# Surrogate-model predictions for materials that may not exist (not simulated directly)

Calculations on glassy Ti0.55Si0.29La0.16O1.92 with ML-r2SCAN meta-GGA (remark: a learned potential made the glass) yield a formation energy E_f of -3.08 eV atom⁻¹.
Calculations on glassy Ge0.37Se0.34Te0.29 with ML-r2SCAN+D3 (remark: a learned potential made the glass) yield an estimated bandgap energy with band tails omitted of 1.17 eV.
With ML-r2SCAN meta-GGA, we obtain for K3In3Si4Se12 [P-1, triclinic] (T/K = 300) a lattice thermal conductivity κl in the absence of isotopic disorder of 0.56 W/m·K.
With ML-r2SCAN+rVV10 with HSE06 band edges, we obtain for CoAl(110) on BaF2(110) (fluorite type) a φBn of 3.26 eV.
With ML-r2SCAN meta-GGA, we obtain for Rh2Ni2Ge [R-3m, rhombohedral] a shear modulus of 82 GPa.
Calculations on RhSbO4 [P21, monoclinic] with ML-r2SCAN meta-GGA yield a bulk modulus B of 223 GPa.
With ML-HSE06 + SOC, we obtain for the Zn0.5Cd0.5Se/GaAs0.5Sb0.5 heterojunction (substrate: InP(001)) (remark: this method failed a lab check) a valence band offset of Zn0.5Cd0.5Se with respect to GaAs0.5Sb0.5 of -1.25 eV.
With ML-r2SCAN meta-GGA, we obtain for Rb4Ca3Re2Se3O24 [P-1, triclinic] a ΔEf of -1.66 eV atom⁻¹.